These calculated values have been blurred a little, so none is exact

approximate DFT-HSE06 predicts that P on Ge's site next to interstitial O in diamond-cubic Ge [Fd-3m] has a pairing energy for neutral defects (energy released on pairing) of 0.13 eV. approximate DFT-HSE06 predicts that a H_i-Si_As pair in c-boron monoarsenide has a pairing energy for Si_As⁻ + H_i⁻ ⇌ (Si_As-H_i)²⁻ (energy released on pairing) of -0.23 eV. approximate DFT-HSE06 predicts that an Y_Hf-C_O pair in HfO2 (hafnium dioxide) [Pca21] has a pairing energy for C_O⁺ + Y_Hf⁻ ⇌ (C_O-Y_Hf)⁰ (energy released on pairing) of 0.36 eV. approximate DFT-HSE06 predicts that an As_Te-Ag_Cd pair in zinc-blende cadmium(II) telluride [F-43m] has a pairing energy for Ag_Cd⁰ + As_Te⁻ ⇌ (Ag_Cd-As_Te)⁻ (energy released on pairing) of 0.23 eV. approximate DFT-HSE06 gives a Li_Ga-Cl_O pair in β-gallia [C2/m] a pairing energy for Cl_O⁺ + Li_Ga²⁻ ⇌ (Cl_O-Li_Ga)⁻ (energy released on pairing) of 1.74 eV. approximate DFT-HSE06 gives F on N's site next to P on N's site in wurtzite GaN [P63mc] a pairing energy for F_N⁰ + P_N⁰ ⇌ (F_N-P_N)⁰ (energy released on pairing) of 0.96 eV. approximate DFT-HSE06 predicts that N on O's site next to a vacancy of Y in cubic Y2O3 [Ia-3] (remark: the host may rearrange around v_Y(+2); a lower state of v_Y(+2) may be missing) has a pairing energy for Fermi level at the host's own trapped hole's level (energy released on pairing) of 3.19 eV. approximate DFT-HSE06 predicts that O on C's site next to Si on C's site in 4H-SiC [P63mc] has a pairing energy for O_C⁰ + Si_C⁰ ⇌ (O_C-Si_C)⁰ (energy released on pairing) of 1.6 eV. approximate DFT-HSE06 gives Cl on O's site next to a vacancy of O in Cu2O [Pn-3m] a pairing energy for E_F at the VBM (energy released on pairing) of 0.49 eV. approximate DFT-HSE06 gives Zr on La's site next to interstitial O in hexagonal La2O3 [P-3m1] a pairing energy for Zr_La⁺ + O_i²⁻ ⇌ (Zr_La-O_i)⁻ (energy released on pairing) of 0.96 eV. approximate DFT-HSE06 predicts that a Na_i-B_Si pair in low quartz (silicon(IV) oxide) has a pairing energy for B_Si⁰ + Na_i⁺ ⇌ (B_Si-Na_i)⁺ (energy released on pairing) of 0.65 eV. approximate DFT-HSE06 gives a V_In-Mg_In pair in bixbyite indium sesquioxide [Ia-3] a pairing energy for Mg_In⁻ + V_In⁰ ⇌ (Mg_In-V_In)⁻ (energy released on pairing) of 0.43 eV. approximate DFT-HSE06 gives a Se_As-Se_As pair in zinc-blende gallium monoarsenide a pairing energy for Se_As⁺ + Se_As⁺ ⇌ (Se_As-Se_As)²⁺ (energy released on pairing) of -0.19 eV. approximate DFT-HSE06 predicts that a Zr_Al-Be_Al pair in wurtzite aluminium nitride [P63mc] has a pairing energy for E_F at midgap (energy released on pairing) of 0.39 eV. approximate DFT-HSE06 gives a V_B-C_N pair in h-boron nitride (remark: C_N–v_B can rearrange into a lower defect; v_B can rearrange into a lower defect) a pairing energy for C_N⁻ + V_B⁻ ⇌ (C_N-V_B)²⁻ (energy released on pairing) of 0.48 eV. approximate DFT-HSE06 gives an O_S-Mo_W pair in 2H-tungsten(IV) sulfide [P63/mmc] a pairing energy for Mo_W⁰ + O_S⁰ ⇌ (Mo_W-O_S)⁰ (energy released on pairing) of -0.35 eV.